Rough figures, taken from calculations and perturbed at random.

With the approximate HSE06 functional, the migration barrier (in all three dimensions) for diffusion of the Y_B-Va_B complex in zinc-blende BN (F-43m, #216, 3- charge state) works out to 4.98 eV.
For a hydrogen–hydrogen defect pair (H_i–H_i) in ZnSe, the binding energy (positive if they attract) (between neutral defects) expected from approximate HSE06 is about 3.62 eV.
For a lanthanum–lanthanum defect pair (La_Zr–La_Zr) in monoclinic ZrO2 (remark: the host may rearrange around La_Zr–La_Zr(0)), the metastable transition level above valence band (0/-1) expected from approximate HSE06 is about 1.72 eV.
Based on approximate r2SCAN+rVV10 with HSE06 band edges, the hole barrier from the lower sheet into the upper for PbBi2Te4/In2Se3-oct bilayer (remark: this method failed a lab check: barrier for holes) is estimated at about -1.16 eV.
Applied to Cl_i diffusion in ZnTe (1- charge state), approximate HSE06 gives the migration barrier (in all three dimensions) as 0.44 eV.
The entry for a vacant nitrogen site (Va_N) in Si2N2O (Cmc21, #36) (remark: v_N can rearrange into a lower defect; at or just beyond a band edge in HSE06) records the approximate HSE06 transition level above valence band (-2/-3) as 7.18 eV.
Note on a Σ27(552) grain boundary in Mo, second form, with its roomy atom taken out: segregation energy per defect with approximate r2SCAN (Ansatz, on a learned potential's structure, mesh ang: 32) is -0.65 eV.
Property: upper bound on the migration barrier (in all three dimensions); system: Ti_i diffusion in hexagonal La2O3 (P-3m1, #164, 4+ charge state) (remark: The lowest form's or the saddle's largest moves, in the smaller cell and then in HSE06, add up to over 0.8 Å, so HSE06's value is less sure); approximate r2SCAN value: about 2.51 eV.
With the approximate LDA (VASP, on a learned potential's structure, mesh ang: 32) functional, the segregation energy per defect for the S-doped Ru (10-11) GB (substitutional, tight site) works out to about -1.0 eV.
Next is La migration by the vacancy mechanism in Al2O3 (C2/m, θ-phase, on Al's site, paired with a vacancy of Al, charge -3) (remark: The r2SCAN search in the smaller supercell gave a path whose top lies 0.3 eV above this path's highest saddle in that same cell), where approximate HSE06 puts the migration barrier (along [0 1 0]) at about 2.7 eV.
